Estimates for ideal, clean interfaces

Compound  Theory  Remark  Work of separation [J/m²]
film of Pb(100) [Fm-3m] on LaRh(010) [Cmcm]  ML-estimated r²SCAN+rVV10  -  1.62
film of VH2(111) [Fm-3m] on Y2BiO2(103) [I4/mmm]  ML-estimated r²SCAN+rVV10  -  1.24
film of TbMg(100) [Pm-3m] on CsPbBr3(100) [Pm-3m]  ML-estimated r²SCAN+rVV10  this method failed a lab check: work of separation  2.02
Au(001) on CaF2(110) (fluorite structure)  ML-estimated r²SCAN+rVV10  this method failed a lab check: a work of adhesion's change between two substrates  0.53
film of TaRu(101) [P4/mmm] on ScPO4(110) [I4_1/amd]  ML-estimated r²SCAN+rVV10  this method failed a lab check: work of separation  1.52
film of TiN(100) [Fm-3m] on Hf2Te(100) [C2/m]  ML-estimated r²SCAN+rVV10  -  1.64
film of NiMnSb(100) [F-43m] on Cs2O(10-14) [R-3m]  ML-estimated r²SCAN+rVV10  this method failed a lab check: work of separation  1.46
film of NbAu2(11-20) [P6/mmm] on Ni(111) [Fm-3m]  ML-estimated r²SCAN+rVV10  -  4.11
film of CaMg2N2(0001) [P-3m1] on CdAs2(100) [I4_122]  ML-estimated r²SCAN+rVV10  -  0.83
I4/m Ti5Te4(100) on P6/mmm HfB2(11-20)  ML-estimated r²SCAN+rVV10  -  1.19
film of ScSi(111) [Cmcm] on TiO2(110) [P4_2/mnm]  ML-estimated r²SCAN+rVV10  this method failed a lab check: work of separation  1.73
film of V(110) [Im-3m] on Ba2ZnSb2(110) [Ibam]  ML-estimated r²SCAN+rVV10  this method failed a lab check: work of separation  1.28
La(001) on top of MnP-structured NiGe(011)  ML-estimated r²SCAN+rVV10  this method has passed no lab check, and failed one on pairs that react  2.79
film of VIr3(111) [Pm-3m] on BeO(0001)A [P6_3mc]  ML-estimated r²SCAN+rVV10  this method failed a lab check: work of separation  2.53
film of HfN(100) [Fm-3m] on NaYS2(0001) [R-3m]  ML-estimated r²SCAN+rVV10  this method failed a lab check: work of separation  0.39
film of SiTe2(01-11) [P-3m1] on ScSi(010) [Cmcm]  ML-estimated r²SCAN+rVV10  -  1.78
film of Zn(0001) [P6_3/mmc] on MgBr2(0001) [P-3m1]  ML-estimated r²SCAN+rVV10  this method failed a lab check: work of separation  0.27
film of TbAs(100) [Fm-3m] on NaI(100) [Fm-3m]  ML-estimated r²SCAN+rVV10  this method failed a lab check: work of separation  0.34
film of HgCdTe2(112) [P-4m2] [zincblende (110)] on Li3N(11-20) [P6/mmm]  ML-estimated r²SCAN+rVV10  -  1.38
film of Ta2B(101) [I4/mcm] on TaO2(101) [P4_2/mnm]  ML-estimated r²SCAN+rVV10  -  3.42
P-62m TaN(11-20) on Fd-3m Ti2C(110)  ML-estimated r²SCAN+rVV10  -  4.43
film of Th(100) [Fm-3m] on Cr3C2(100) [Pnma]  ML-estimated r²SCAN+rVV10  -  3.47
P63/mmc ZrNi3(10-11) on Fm-3m Rh2P(100)  ML-estimated r²SCAN+rVV10  -  4.83
film of GaSb(110) [F-43m] on ThSe2(100) [Pnma]  ML-estimated r²SCAN+rVV10  -  0.36
film of YPt3(100) [Pm-3m] on NiB(110) [Cmcm]  ML-estimated r²SCAN+rVV10  -  3.87
film of Cs(111) [Im-3m] on Mo(110) [Im-3m]  ML-estimated r²SCAN+rVV10  -  0.77
Pnnm CrB4(001) on P63/mmc Be(10-11)  ML-estimated r²SCAN+rVV10  -  3.84
film of ZnGa2O4(110) [Fd-3m] on K2UO4(001) [I4/mmm]  ML-estimated r²SCAN+rVV10  -  0.81
film of DyH2(111) [Fm-3m] on Sr2Ru3O10(100) [C2/m]  ML-estimated r²SCAN+rVV10  -  3.21
film of Cu(100) [Fm-3m] on CuRhO2(10-14) [R-3m]  ML-estimated r²SCAN+rVV10  this method failed a lab check: work of separation  2.28
film of HfGeTe4(010) [Cmc2_1] on Bi2Se3(0001) [R-3m]  ML-estimated r²SCAN+rVV10  -  0.18
film of Mo3Si(110) [Pm-3n] on Co2Si(100) [Pnma]  ML-estimated r²SCAN+rVV10  -  5.46